These calculated values have been blurred a little, so none is exact.

Modelling As on Si's site next to N on C's site in 4H-SiC (P63mc) with approximate HSE06, one finds that the binding energy (positive if they attract) (As_Si(+1) + N_C(+1) + 2 e⁻ → As_Si–N_C(0)) is 1.3 eV.
Evaluating the binding energy (positive if they attract) (Nb_Hf(+1) + v_Hf(-4) → Nb_Hf–v_Hf(-3)) for the vacancy–niobium complex (VHf–NbHf) in monoclinic hafnium oxide (P2$_{1}$/c, #14) (remark: Nb_Hf–v_Hf can rearrange into a lower defect; v_Hf(-4) may not be converged) with approximate r2SCAN gives about 1.15 eV.
The binding energy (positive if they attract) (v_O(-1) + H_i(-1) → v_O–H_i(-2)) for the hydrogen–vacancy complex (H$_{i}$–V$_{O}$) in zircon (ZrSiO$_{4}$), according to approximate r2SCAN, is about 1.1 eV.
We report the approximate r2SCAN binding energy (positive if they attract) (C_O(+1) + Mg_Ga(-1) → C_O–Mg_Ga(0)) for the magnesium–carbon complex (MgGa–CO) in beta-gallium oxide (C2/m, #12) as 0.56 eV.
The predicted binding energy (positive if they attract) (Ge_Al(-1) + v_Al(-3) → Ge_Al–v_Al(-4)) for the vacancy–germanium complex (VAl–GeAl) in alpha-alumina (R$\bar{3}$c, #167) (remark: Ge_Al–v_Al(-4) may not be converged; Ge_Al–v_Al can rearrange into a lower defect; v_Al can rearrange into a lower defect), using approximate HSE06, is -0.33 eV.
What does approximate HSE06 give for the binding energy (positive if they attract) (Zn_Ga(-1) + Zn_Ga(-1) → Zn_Ga–Zn_Ga(-2)) of the zinc–zinc complex (ZnGa–ZnGa) in CuAu-I ordered GaInAs$_{2}$ (ordered alloy)? about -0.6 eV.
We consider Li on Be's site next to Li on Be's site in wurtzite BeO (P63mc), for which the approximate HSE06 binding energy (positive if they attract) (Li_Be(0) + Li_Be(+1) → Li_Be–Li_Be(+1)) is about 0.30 eV.
For a system consisting of the vacancy–silicon complex (VB–SiB) in h-boron nitride (P6$_{3}$/mmc, #194) (remark: Si_B–v_B(+1) has rearranged away from the named sites; v_B can rearrange into a lower defect), the approximate HSE06 binding energy (positive if they attract) (Fermi level at the valence band's top) is 1.92 eV.
For the magnesium–beryllium complex (MgGa–BeGa) in β-gallium oxide, approximate HSE06 gives the binding energy (positive if they attract) (Be_Ga(0) + Mg_Ga(-1) → Be_Ga–Mg_Ga(-1)) as about 0.2 eV.
In the approximate r2SCAN description of the tantalum–carbon complex (TaHf–CO) in o-hafnium oxide (Pca2$_{1}$, #29) (remark: C_O–Ta_Hf(+7) may not be converged; the host may rearrange around C_O(+6); C_O(+6) may not be converged), the binding energy (positive if they attract) (C_O(+6) + Ta_Hf(+1) → C_O–Ta_Hf(+7)) is -1.16 eV.
Based on approximate HSE06, the binding energy (positive if they attract) (Fermi level at the valence band's top) for Au on Si's site next to In on Si's site in diamond cubic Si (Fd-3m) is estimated at about 1.29 eV.
The approximate HSE06 data give the binding energy (positive if they attract) (Ti_Si(0) + H_i(-1) → Ti_Si–H_i(-1)) for Ti on Si's site next to interstitial H in 4H-SiC (P63mc) as 0.58 eV.
